Machine-learning estimates, not calculations

the TiSi₂(111) [Fddd]/Mo₃Ge(100) [Pm3̄n] interface was studied in ML-predicted r²SCAN+rVV10, where its work of separation equals 4.16 J/m².
the Co₂FeAl(111) [Fm3̄m]/CuInO₂(011̄2) [R3̄m] interface was studied in ML-predicted r²SCAN+rVV10 (remark: this method failed a lab check: work of separation), where its work of separation equals 1.95 J/m².